tetragonal NaMnRuF₆ (#102) / ML-HSE06 hybrid DFT / electronic permittivity 2.32
trigonal Be₂₇PoS₂₆ (#156) / ML-G0W0 with spin-orbit coupling / estimated band gap 3.33 eV
a-Y₀.₅₆Pb₀.₃₃Si₀.₁₁O₁.₃₉ / ML-r²SCAN with HSE06's shift (remark: a learned potential made the glass; this method failed a lab check) / estimated Tauc gap 3.26 eV
1L PtS₂/ZrC(100) / ML-r²SCAN+rVV10 with HSE06 band edges (remark: this method failed a lab check) / electron barrier 0.60 eV